Estimated by a model fitted to DFT

Compound	Theory	Remark	Result
I4/mcm titanium diantimonide (110) covered by P4/mmm BaNb$_4$O$_6$(001)	ML-r²SCAN+rVV10	-	work of separation (WoS) 1.1 J m-2
Tl(0001) on MgO(110) (rock salt structure)	ML-r²SCAN+rVV10	this method failed a lab check: a work of adhesion's change between two substrates	interfacial cleavage energy 0.9 J m-2
P6$_3$/m Nb$_3$S$_4$(10-10) covered by I4/mcm pentavanadium trisilicide (101)	ML-r²SCAN+rVV10	-	work of separation (WoS) 2.6 J m-2
P4/nmm calcium hydride iodide (001) covered by I4/mcm ditantalum boride (001)	ML-r²SCAN+rVV10	this method failed a lab check: work of separation	work of separation (WoS) 0.4 J m-2
Pm-3m SrTl(100) covered by Pnma dicobalt silicide (100)	ML-r²SCAN+rVV10	-	work of separation (WoS) 2.5 J m-2
C2 Ni$_5$Ge$_3$(100) covered by Cmmm Ta$_5$B$_6$(010)	ML-r²SCAN+rVV10	-	work of separation (WoS) 5.4 J m-2
Fm-3m Au(100) on Cmc21 BaZnF4(010)	ML-r²SCAN+rVV10	this method failed a lab check: work of separation	work of separation (WoS) 0.4 J m-2
Fm-3m manganese selenide (100) covered by Fm-3m iridium(100)	ML-r²SCAN+rVV10	this method failed a lab check: work of separation	work of separation (WoS) 2.4 J m-2